Read every value below as a machine-learned estimate of what the stated method would give, not as a calculation or measurement. Some random noise has been added.

System: interstitial W in the interfacial region of Rh (fcc)/Si(001) (remark: an idealized interface); functional: ML-predicted r2SCAN; best-site segregation energy (interface minus semiconductor interior): -2.66 eV.
For P at a site normally held by S immediately neighbouring an adsorbed Hf atom in monolayer WS2, the ML-predicted HSE06 neutral-state binding energy is 1.6 eV.
With the ML-predicted r2SCAN+rVV10 functional, the relaxed adhesion energy (work per area to split the interface, minimized over which surface keeps the impurity) for Sb(0001) on ε-TaN-type TaN(10-11) with Si at an areal density of 2.7 nm^-2 where the two meet (remark: this method has passed no lab check, and failed one on pairs that react) works out to about 1.0 J/m².
The ML-predicted r2SCAN interfacial work of separation for the Mo(110)/HfO2(101) (tetragonal zirconia structure) stack with 11.9 Ti atoms per square nanometre between the layers (remark: not checked against measurements) is 2.26 J/m2.
For the binding energy (energy released when two neutral defects form a neutral pair) for Pd occupying one Ge site and a single Bi atom replacing O on neighbouring sites in rutile GeO2, the ML-predicted HSE06 value is 2.7 eV.
With the ML-predicted r2SCAN functional, the energy of segregation (dopant at the optimal interface site minus dopant in the semiconductor) for the B interstitial located at the SiGe(001)/Ga boundary (remark: an idealized interface) works out to -3.5 eV.
If you need the full dissociation energy (cost of separating the cluster into a vacancy and individual dopants, all neutral) for the BeZn3V complex in Ge, ML-predicted HSE06 gives 3.2 eV.
The predicted relaxed interfacial work of separation for the Na(110)/B-ended TiB2(0001) (aluminium diboride structure) interface with 14.0 atoms/nm² of O (remark: this method has passed no lab check, and failed one on pairs that react), using ML-predicted r2SCAN+rVV10, is 3.5 J/m².
Within the ML-predicted HSE06 approximation, the binding energy (drop in energy from two distant neutral defects to one neutral pair) for Nb at an interstitial site directly beside the Al_i defect in hexagonal La2O3 takes the value about -0.22 eV.
System: interstitial Pt held at a dopant-vacancy complex of composition Be3V in germanium; functional: ML-predicted HSE06; trapping energy (energy released when the neutral cluster binds one more neutral interstitial): 3.6 eV.
